Neural-network predictions for known or invented materials (not first-principles results).

compound & symmetry & method & static refractive index n(0) \\
\hline
YMnTeO6 & C2/c & ML-r2SCAN+U shifted to the HSE06 gap & 1.95 \\
AgPF₆ & Fm3̄m, #225 & ML-r2SCAN shifted to the HSE06 gap & 1.370 \\